Neural-network predictions for known or invented materials:

With ML-r²SCAN+rVV10 with HSE06 band edges, we obtain for tetragonal Ba4As2O (001) deposited on tetragonal Ca4P2O (110), lattice match 2 a band offset VBM(Ba4As2O) − VBM(Ca4P2O) of -0.02 eV.